compound	symmetry	method	onset of direct absorption at 1 per μm [eV]
Na3Tl2Zn6Hg2Bi3Cl30	P21	ML-r2SCAN+rVV10 shifted to the HSE06 gap	4.08
rhombohedral Ac2SnF2	R-3m	ML-r2SCAN+rVV10 shifted to the HSE06 gap	1.11
monoclinic RbNaMoCl6	C2	ML-r2SCAN+U+rVV10 shifted to the HSE06 gap	1.88
monoclinic MnTaO4	P2/c	ML-r2SCAN+U shifted to the HSE06 gap	2.41
Sr2CoNiMoWO9	P-1	ML-r2SCAN+U shifted to the HSE06 gap	1.82
monoclinic Ra3Ag6WO2F16	Pm	ML-r2SCAN+U shifted to the HSE06 gap	1.40
triclinic C14H15ClBi2O	P-1	ML-r2SCAN+rVV10 shifted to the HSE06 gap	4.01
orthorhombic Sr3SnTe4	Cmmm	ML-r2SCAN+rVV10 shifted to the HSE06 gap	2.51
CsGa3Cl8	C2/m	ML-r2SCAN+rVV10 shifted to the HSE06 gap	5.09
monoclinic ordered RbBSe1.5S0.5	C2	ML-r2SCAN+rVV10 shifted to the HSE06 gap	3.66
triclinic ordered Ba2FeW0.2Mo0.8O6	P-1	ML-r2SCAN+U shifted to the HSE06 gap	1.25
monoclinic MgFe3Si2O8(OH)	P21/c	ML-r2SCAN+U shifted to the HSE06 gap	2.46
monoclinic LaS2F	C2/m	ML-r2SCAN shifted to the HSE06 gap	3.05
SrBi2ZrO6	R3	ML-r2SCAN shifted to the HSE06 gap	4.27
orthorhombic CuCoPdO4	Imma	ML-r2SCAN+U shifted to the HSE06 gap	1.45
Bi4S3Se3	R3m	ML-r2SCAN shifted to the HSE06 gap+SOC	0.65